Learned estimates of DFT results for possibly hypothetical materials

Within ML-DFT-r2SCAN, a neutral S vacancy in ZnSc2S4 in P4/mmm (S-rich) is found to have a formation energy E_f of 2.7 eV.